# Predictions of a model fitted to DFT

Compound  Symmetry  Case  Theory  τ_median of heat-conducting phonons [ps]
TbIrSe3  Cmcm  at 300 K  ML-DFT-r2SCAN  12.1
Na5SrBiSb2Au2  Fmm2  at T = 300 K  ML-DFT-r2SCAN  9.9
AuAsF6  F-43m  at T = 300 K  ML-DFT-r2SCAN  1.03
CrGa3O6  Cm  at T = 300 K  ML-DFT-r2SCAN  20.1
Ac2BiIrO8  P-1  at 300 K  ML-DFT-r2SCAN  19.3
KLiDyTaO5  P422  at T = 300 K  ML-DFT-r2SCAN  11.8
K2SrCeF8  I-4m2  at T = 300 K  ML-DFT-r2SCAN  3.87
RbSm(CO3)2  C2/c  at 300 K  ML-r²SCAN+U  3.70
Sr3NiRu2O9  P63/mmc  at T = 300 K  ML-r²SCAN+U  4.2
Ba2Be2Hg3Te3Se4  Cm  at T = 300 K  ML-r²SCAN+rVV10  6.7
K9Rb6Na2Ag3Te10  Ibam  at 300 K  ML-DFT-r2SCAN  8.7
Re3SiAs6  I4/mmm  at T = 300 K  ML-DFT-r2SCAN  28.7
MnSb2O6  C2/m  at 300 K  ML-r²SCAN+U  11.7
AgScGe2O6  C2/c  at T = 300 K  ML-DFT-r2SCAN  2.52
Ba2SiSe4  Ama2  at T = 300 K  ML-r²SCAN+rVV10  6.4
Pr2Cu(SO4)2(TeO3)2  P-1  at T = 300 K  ML-DFT-r2SCAN  6.5
K2Ge2Se5  P31m  at T = 300 K  ML-r²SCAN+rVV10  4.5
Ra2CaBiAs  I-4m2  at T = 300 K  ML-r²SCAN+rVV10  10.8
SrPS4  P-1  at T = 300 K  ML-r²SCAN+rVV10  5.5
NaHoO2  P21/c  at T = 300 K  ML-DFT-r2SCAN  14.6
Be3Zn4In2Se8S2  P-1  at T = 300 K  ML-r²SCAN+rVV10  57
Y3MnAlSe7  P63  at T = 300 K  ML-DFT-r2SCAN  9.1
ZnSnCr4O8  F-43m  at T = 300 K  ML-r²SCAN+U  21.4
Ca6CdZr(BO3)6  R-3  at T = 300 K  ML-DFT-r2SCAN  2.78